Neural-network predictions for materials that may not exist (not simulated directly):

[ML-r2SCAN] amorphous GeAsTe (atomic ratio Ge:As:Te = 11:56:33) (remark: a learned potential made the glass): zero-frequency dielectric constant = 20